Estimates, from a fitted model

For each compound: ML-estimated fundamental band gap [eV]; ML-estimated energy of formation [eV/at.]; ML-estimated mean atomic volume [Å³]; ML-estimated bulk modulus [gigapascals]; ML-estimated Debye temperature [K]
CuC0.952S0.86N0.952Br0.14 = 3.8, 0.14, 17.26, 36.8, 247
Hg2Al2Se5 = 1.8, -0.69, 25.5, 40.1, 180
La4GaYTe9 = 0.75, -1.5, 32.3, 48.2, 202
Co1.2Rh1.8O4 = 2.0, -1.1, 10.82, 203, 421
Ag2S4GeMg = 2.7, -0.66, 22.1, 58, 247
Zn0.97Hg0.03Te = 2.0, -0.58, 28.2, 49.4, 220
Al0.9Ga0.1P0.77Sb0.23 = 1.8, -0.60, 22.2, 79, 423
Mn0.8Fe0.2SiN2 (Pna21) = 3.0, -1.0, 10.83, 187, 702
KAs2B3S10 = 2.8, -0.51, 22.2, 16.0, 233
Zr0.9Pb0.1Se2 = 1.0, -1.4, 25.5, 37.2, 208
Sn0.32TePb0.68 = 0.12, -0.34, 32.6, 40.9, 179
Al3O3I = 2.7, -2.5, 15.96, 68, 405
W2K2S2O11 = 3.9, -1.9, 15.22, 29.5, 261
EuCs2GeSe4 = 2.0, -1.4, 34.6, 20.2, 143
Eu3K2Ge2Se8 = 1.9, -1.4, 29.3, 26.1, 177
Ba3Gd2P4Se16 = 2.3, -1.2, 28.1, 30.3, 183
TaHo3Na2O8 = 4.7, -3.3, 13.36, 110, 388
Cs0.2Rb1.8TlMoF6 = 3.5, -2.6, 19.62, 36.4, 200
H6Br3Sb0.08N0.92 = 3.7, -0.53, 15.70, 11.7, 181
Sr2GeTe2S2 = 1.5, -1.4, 29.1, 35.2, 206
lithium tetrachlorocuprate = 2.5, -1.6, 19.48, 25.9, 253
Zn2Si = 0.9, -0.06, 17.36, 77, 413
Cd3Tl2Te4 = 1.3, -0.40, 31.5, 24.4, 129
Sc4Ge3S6O6 = 2.9, -2.2, 17.57, 74, 377